Estimates from a network trained on simulations for real and hypothetical materials (not simulated directly)

Task: estimate the ML-TASK result for rhombohedral CdMgBaS3 [R3].
Answer: predicted energy gap 3.9 eV

Task: estimate the ML-r2SCAN+rVV10 result for orthorhombic Th5Hf2Ge6 [P222].
Answer: predicted energy gap 0.0 eV

Task: estimate the ML-r2SCAN result for La3Zr5Ti2N6 [Cm].
Answer: predicted energy gap 0.0 eV

Task: estimate the ML-r2SCAN+rVV10 result for orthorhombic BaLaCuTeZrS [Pnma].
Answer: predicted energy gap 0.0 eV

Task: estimate the ML-r2SCAN+rVV10 result for CdC10N2H8I2 [Cmmm].
Answer: predicted energy gap 1.9 eV

Q: What does ML-r2SCAN give for NaAcBa2H8 [P-3]?
A: The predicted energy gap is 2.9 eV.

Q: What does ML-r2SCAN give for cubic Ac4Ge3 [I-43d]?
A: The predicted energy gap is 0.0 eV.

Task: estimate the ML-r2SCAN result for tetragonal WRhIrZr [I-4m2].
Answer: predicted energy gap 0.0 eV

Q: What does ML-r2SCAN give for cubic Pt2Cd13Mg13 [Im-3m]?
A: The predicted energy gap is 0.0 eV.

Task: estimate the ML-r2SCAN+rVV10 result for NaBiGeS3 [P21/m].
Answer: predicted energy gap 1.3 eV

Q: What does ML-r2SCAN+U+rVV10 give for monoclinic VSr2Cl6 [C2/m]?
A: The predicted energy gap is 3.3 eV.

Q: What does ML-r2SCAN+rVV10 give for hexagonal BaKSb [P-62m]?
A: The predicted energy gap is 1.1 eV.